Estimates for ideal, clean interfaces

| Compound | Theory | Remark | W_sep [J/m^2] |
|---|---|---|---|
| ZrGe2 (010)/Hf2Te (001) interface | ML-predicted r2SCAN+rVV10 | - | 1.87 |
| TiAl (101) on a molybdenum disilicide-structured MoSi2 (001) substrate | ML-predicted r2SCAN+rVV10 | this method has passed no lab check, and failed one on pairs that react | 3.54 |
| TiIr3 (110)/Ho (0001) interface | ML-predicted r2SCAN+rVV10 | - | 4.82 |
| SrSn2As2 (0001)/Ni2Ge (001) interface | ML-predicted r2SCAN+rVV10 | - | 1.83 |